Approximate values from a learned model for known or invented materials (not first-principles results):

Ba2Cu2ThTe5 (Imm2); ML-r²SCAN+rVV10; volumetric mass density: 6.56 g/cc